rhombohedral Nb2Zn9Mo4Rh12 (space group R-3) / ML-DFT-r2SCAN / abs(P(EF)) 2 %
NiPdNb2 (space group P21/m) / ML-DFT-r2SCAN / spectral width of the indefinite-permittivity range 0.00 eV
orthorhombic CuFeHfTe4 (space group Imma) / ML-DFT-r2SCAN / lowest Drude plasma frequency 0.9 eV
hexagonal magnesium(10-11) deposited on orthorhombic magnesium tetraboride (100) / ML-r2SCAN+rVV10 / closest atomic contact across the interface 2.3 Å
tetragonal Lu3Sc2Co10Si10 (space group I4/mmm) / ML-DFT-r2SCAN / longitudinal wave speed cL 6.6 km/s
tetragonal Rh4AgZn5 (space group P4/mmm) / ML-DFT-r2SCAN / unscreened intraband plasma energy 5.9 eV
Fe4GaSn3 (space group Pmmm) / ML-DFT-r2SCAN / d(log moment)/d(log volume) 0.9
tetragonal CrNi14Cu (space group P4/mmm) / ML-DFT-r2SCAN / reflectivity for light of wavelength 633 nm 71 %
monoclinic NiSiS3 (space group C2/m), 300 K / ML-r2SCAN+rVV10 / tunnelling contribution as a percentage of thermal conductivity 1
orthorhombic Y2Rh2In (space group Immm) / ML-DFT-r2SCAN / mean imaginary part of the interband dielectric function from 800 to 2500 nm 31
triclinic Mn2TiS6 (space group P-1) / ML-r2SCAN+rVV10 shifted to the HSE06 gap / photon energy at which the direct absorption coefficient reaches 1 μm⁻¹ 1.1 eV
trigonal Y2Co3Si6 (space group P-3m1) / ML-DFT-r2SCAN / N(EF) 0.35 per eV per atom
tetragonal Mg4CuGa (space group I422) / ML-DFT-r2SCAN (remark: probably metallic, and in good metals electrons carry most of the heat) / minimum lattice thermal conductivity 0.76 W/(m K)
HgMnS2 (space group P-4m2), at 300 K / ML-DFT-r2SCAN / lattice heat conductivity 1.6 W/(m K)
Y2ScRhO6 (space group P21/c), at 300 K / ML-DFT-r2SCAN / τ_median of heat-conducting phonons 9 ps
MgCa3Te4 (space group Cmmm) / ML-r2SCAN+rVV10 / phonon free energy at 50 K 22 meV per atom
tetragonal La2Au3ZnSn4 (space group P-4m2) / ML-DFT-r2SCAN / reflectance trough wavelength 566 nm
triclinic C8H8Cl3N3O4Se2 (space group P-1) / ML-r2SCAN+rVV10 shifted to the HSE06 gap / birefringence in the long-wavelength limit 0.4
Y12Cr3Cu4Ir8Pd3 (space group P4/mmm) / ML-DFT-r2SCAN / reflectivity for light of wavelength 450 nm 47 %
Ag2GeO2F2 (space group C2/m), at 300 K / ML-DFT-r2SCAN / lattice thermal conductivity including grain-boundary scattering (100 nm grains) 2.2 W/(m K)
Pt4Al (space group Cmmm) / ML-DFT-r2SCAN / Poisson coefficient 0.35
triclinic YPuTaNbO12 (space group P-1) / ML-r2SCAN + spin-orbit coupling / conduction-band spin-splitting constant α 0.000 eV Å
R-3m Sb(0001) on Pnma NdBO3(100), fit 2 / ML-r2SCAN+rVV10 with HSE06 band edges (remark: this method failed a lab check; 4f levels left out) / Schottky barrier Φp 3.1 eV
cubic Mo6InGe (space group Pm-3) / ML-DFT-r2SCAN / unscreened intraband plasma energy 4.9 eV
orthorhombic ZnGaPS (space group Pmm2) / ML-r2SCAN shifted to the HSE06 gap / birefringence in the long-wavelength limit 0.03
trigonal La2H2IBr3 (space group P3m1) / ML-r2SCAN shifted to the HSE06 gap + spin-orbit coupling / 589 nm absorption coefficient due to k-conserving transitions 0 per μm
Lu4AuAl12 (space group Im-3m) / ML-DFT-r2SCAN / stiffness matrix element C44 63 GPa
trigonal CaMgNi2Ge2 (space group P-3m1) / ML-DFT-r2SCAN / Fermi velocity vF (rms) 6.0 ×10⁵ m/s
tetragonal Ba3Sr6Ag6Au (space group I4/m) / ML-DFT-r2SCAN / reflectivity for light of wavelength 550 nm 59 %
tetragonal Y8In3Co3Ni7Ru3 (space group P-4m2) / ML-DFT-r2SCAN / Fermi velocity vF (rms) 2.4 ×10⁵ m/s
orthorhombic Na3TaS2Se2 (space group Cmm2) / ML-r2SCAN+rVV10 and r2SCAN / maximum harvesting FOM (e31,f)²/(ε_0ε_r) 0.5 GPa
tetragonal TiZnIn2 (space group P4/mmm) / ML-DFT-r2SCAN / stiffness matrix element C66 59 GPa